Machine-learning estimates, not calculations

1. monoclinic HfO₂ (No. 14), zirconium–iodine defect pair (Zr_Hf–I_O): ML-HSE06 hybrid DFT pairing energy ((I_O-Zr_Hf)× from I_O× + Zr_Hf×, > 0 is attractive) 0.38 eV
2. wurtzite GaN, yttrium–germanium defect pair (Y_Ga–Ge_Ga): ML-HSE06 hybrid DFT pairing energy (neutral pair from neutral constituents, > 0 is attractive) 0.06 eV
3. hafnon (HfO₄Si), hafnium divacancy (V_Hf–V_Hf): estimated HSE06 hybrid DFT pairing energy ((V_Hf-V_Hf)′′′′′′′′ from V_Hf′′′′ + V_Hf′′′′, > 0 is attractive) -2.78 eV
4. diamond cubic Si, interstitial vanadium atom adjacent to zinc on a lattice site: estimated HSE06 hybrid DFT pairing energy ((Zn_Si-vanadiumᵢ)• from Zn_Si′ + vanadiumᵢ••, > 0 is attractive) 1.96 eV
5. monoclinic Ga₂O₃, nitrogen–silicon defect pair (Nᵢ–Si_O): estimated HSE06 hybrid DFT pairing energy (n-type limit, E_F = E_c, > 0 is attractive) 0.21 eV
6. monoclinic InGaZnO4 (IGZO) (P2/m), pair made of a P dopant on an O site and a K dopant on a Zn site, ordered alloy: surrogate HSE06 hybrid DFT pairing energy (E_F = E_v + E_g/2, > 0 is attractive) 2.09 eV
7. cubic O₃Sc₂ (No. 206), lithium–germanium defect pair (Li_Sc–Ge_Sc): ML-HSE06 hybrid DFT pairing energy ((Ge_Sc-Li_Sc)• from Ge_Sc• + Li_Sc×, > 0 is attractive) 0.63 eV
8. monoclinic ZrO2 (P21/c), K on Zr's site next to interstitial Cr: surrogate HSE06 hybrid DFT pairing energy ((K_Zr-Crᵢ)•• from K_Zr′ + Crᵢ•••, > 0 is attractive) 1.14 eV
9. 4H-CSi, selenium–scandium defect pair (Se_C–Sc_Si): surrogate HSE06 hybrid DFT pairing energy ((Sc_Si-Se_C)× from Sc_Si′ + Se_C•, > 0 is attractive) 1.01 eV
10. alpha-quartz SiO2 (P3221), C on O's site next to Ga on O's site: ML-predicted HSE06 hybrid DFT pairing energy (p-type limit, E_F = E_v, > 0 is attractive) -0.64 eV
11. wurtzite AlN, vacancy–nickel defect pair (V_N–Ni_Al): ML-predicted HSE06 hybrid DFT pairing energy ((Ni_Al-V_N)× from Ni_Al′ + V_N•, > 0 is attractive) 1.65 eV
12. alpha-Al₂O₃, manganese–zinc defect pair (Mnᵢ–Zn_Al): ML-estimated HSE06 hybrid DFT pairing energy ((Zn_Al-Mnᵢ)• from Zn_Al′ + Mnᵢ••, > 0 is attractive) 1.29 eV